Estimated by a model fitted to DFT

Within surrogate HSE06, Ge on Al's site next to Lu on Al's site in sapphire (Al2O3) (remark: shallow levels aren't counted) is found to have a transition level above valence band (-1/-3) of 7.45 eV.
An interstitial C atom and the Ca_Si substitutional defect on neighbouring sites in 4H-SiC was studied in surrogate HSE06 (remark: shallow levels aren't counted), where its energy of the -1/-2 transition above the valence band top equals 2.58 eV.
Within ML-HSE06, a B atom occupying a Ti site next to a Cd atom occupying a Sr site in tetragonal SrTiO3 (remark: shallow levels aren't counted) is found to have a ε(+1/0) referenced to the valence band edge of 0.56 eV.
Within ML-estimated HSE06, the Cr_i-H_i pair in zinc-blende GaAs (space group F-43m) (remark: shallow levels aren't counted) is found to have a location of ε(+1/0) above the valence band edge of 0.68 eV.
Within estimated HSE06, La on Hf's site next to a vacancy of Hf in polar orthorhombic HfO2 (remark: shallow levels aren't counted) is found to have a -3/-5 level, VBM-referenced of 2.27 eV.
Within surrogate HSE06, the first-neighbour pair formed by Mo occupying one Ga site and the C_i defect in wurtzite GaN (remark: shallow levels aren't counted) is found to have a transition level above valence band (0/-1) of 2.81 eV.
Within surrogate HSE06, substitutional Mg on the Ge site as a nearest neighbour of Al at a site normally held by Ge in diamond-cubic Ge (space group Fd-3m) (remark: shallow levels aren't counted) is found to have an energy of the -2/-3 transition above the valence band top of 0.57 eV.
The Ag_Si-Ni_i pair in diamond cubic Si (space group Fd-3m) was studied in surrogate HSE06 (remark: shallow levels aren't counted), where its 0/-1 level relative to the VBM equals 0.69 eV.